{"formula": "La2Zr10Ni2BiSb6 (0001) surface", "sg": "P3m1", "xc": "an ML model of the study of adsorption in HSE06 (starting from r²SCAN's structures)", "HSE06-calculated hydrogen adsorption energy ΔE_H [eV]": -1.22}
{"formula": "Y2Sc2Sn2C (310) surface", "sg": "Cmc21", "xc": "ML-RPBE", "E_ads(Cl) from RPBE [eV]": -2.66}
{"formula": "Y21Zn3Ga40Rh8 (001) surface", "sg": "C2", "xc": "an ML model of the study of adsorption in HSE06 (starting from r²SCAN's structures)", "HSE06-calculated chlorine adsorption energy ΔE_Cl [eV]": -2.02}
{"formula": "SrSiP2 (110) surface", "sg": "I-42d", "xc": "an ML model of the study of adsorption in HSE06 (starting from r²SCAN's structures)", "HSE06-calculated oxygen adsorption energy ΔE_O [eV]": -0.52}